Estimated by a model fitted to DFT

ML-predicted r2SCAN predicts that interstitially diffusing Ba carrying total charge +2 in HfO2 (monoclinic) has a rate-limiting migration barrier of 2.17 eV.
ML-HSE06 gives a nearest-neighbor pair of substitutional S on the C sublattice and S substituting for C in 4H-SiC (P63mc) an energy released by the reaction S_C(+1) + S_C(+1) → S_C–S_C(+2) of 0.28 eV.